Rough figures, taken from calculations and perturbed at random.

We report the approximate r2SCAN lowest energy found relative to the nearest-neighbour configuration for defects 4.78 Å apart in charge state +1 for Mg on In's site next to a vacancy of O in bixbyite In2O3 (Ia-3) as 0.5 eV.
Based on approximate r2SCAN, the lowest energy found relative to the nearest-neighbour configuration for defects 4.01 Å apart in charge state 0 for N on O's site next to P on Si's site in ZrSiO4 (I41/amd) is estimated at about 0.34 eV.
We report the approximate r2SCAN lowest energy found relative to the nearest-neighbour configuration for defects 3.22 Å apart in charge state +2 for the hafnium-fluorine pair (HfAl–FO) in sapphire (Al$_2$O$_3$) as about -0.23 eV.
Entry for B on Al's site next to Y on Al's site in wurtzite AlN (P63mc): approximate r2SCAN lowest energy found relative to the nearest-neighbour configuration for defects 4.37 Å apart in charge state 0 = 0.59 eV.
The table lists the approximate r2SCAN lowest energy found relative to the nearest-neighbour configuration for defects 4.37 Å apart in charge state 0 for B on Al's site next to Y on Al's site in wurtzite AlN (P63mc) as 0.3 eV.
System: the carbon-carbon pair (CN–CB) in c-BN; functional: approximate r2SCAN; lowest energy found relative to the nearest-neighbour configuration for defects 2.99 Å apart in charge state 0: 1.4 eV.
The lowest energy found relative to the nearest-neighbour configuration for defects 4.91 Å apart in charge state +2 that approximate r2SCAN assigns to the tin-tin pair (SnIn–SnGa) in indium gallium zinc oxide InGaZnO$_4$ (P2/m, ordered arrangement of the alloy atoms) is about -0.07 eV.
When the vacancy-gallium pair (VO–GaMg) in magnesium oxide MgO (Fm$\bar{3}$m) is treated with approximate r2SCAN, the lowest energy found relative to the nearest-neighbour configuration for defects 4.7 Å apart in charge state +3 is 0.0 eV.
Note that the approximate r2SCAN lowest energy found relative to the nearest-neighbour configuration for defects 4.34 Å apart in charge state -2 for the vacancy-fluorine pair (VIn–FO) in bixbyite In$_2$O$_3$ (Ia$\bar{3}$) is 0.95 eV.
Density functional theory with approximate r2SCAN puts the lowest energy found relative to the nearest-neighbour configuration for defects 4.34 Å apart in charge state -4 for the lithium-lithium pair (LiGa–LiGa) in β-Ga$_2$O$_3$ (remark: Li_Ga–Li_Ga(-4) may not be converged) at -0.15 eV.
When O on S's site next to Ta on W's site in 2H-WS2 (P63/mmc) is treated with approximate r2SCAN, the lowest energy found relative to the nearest-neighbour configuration for defects 4.6 Å apart in charge state -1 is 0.0 eV.
The short answer is that the approximate r2SCAN lowest energy found relative to the nearest-neighbour configuration for defects 4.45 Å apart in charge state -3 for the strontium-nitrogen pair (SrHf–NO) in m-HfO$_2$ is -0.06 eV.
The approximate r2SCAN functional places the lowest energy found relative to the nearest-neighbour configuration for defects 4.75 Å apart in charge state -3 for the vacancy-fluorine pair (VHf–FO) in ferroelectric orthorhombic HfO$_2$ (remark: F_O–v_Hf can rearrange into a lower defect) at about 1.04 eV.
The lowest energy found relative to the nearest-neighbour configuration for defects 3.89 Å apart in charge state 0 for the hafnium-carbon pair (HfSi–CSi) in β-Si$_3$N$_4$, according to approximate r2SCAN, is 0.8 eV.
Turning to As on Si's site next to Cl on C's site in 4H-SiC (P63mc) (remark: As_Si–Cl_C(+4) may not be converged), the approximate r2SCAN lowest energy found relative to the nearest-neighbour configuration for defects 3.61 Å apart in charge state +4 amounts to -1.13 eV.
Note that the approximate r2SCAN lowest energy found relative to the nearest-neighbour configuration for defects 3.85 Å apart in charge state -1 for the indium-carbon pair (InSi–CSi) in diamond cubic Si is about 0.60 eV.
